Estimates for ideal, clean interfaces

Calculations on Fm-3m Ir(100) on P63/mmc PtSn(10-10) with ML-predicted r2SCAN+rVV10 yield a work of separation W_sep of 3.39 J/m^2.
With ML-predicted r2SCAN+rVV10, we obtain for a tetragonal Ta5Si3(101)/trigonal CaSb2O6(10-11) junction (remark: this method failed a lab check: work of separation) a work of separation W_sep of 3.23 J/m^2.
Calculations on an orthorhombic FeSe2(001)/scheelite-type CaZnF4(101) junction with ML-predicted r2SCAN+rVV10 yield a work of separation W_sep of 0.75 J/m^2.
With ML-predicted r2SCAN+rVV10, we obtain for a β-Co(111)/α-Al(110) junction a work of separation W_sep of 3.26 J/m^2.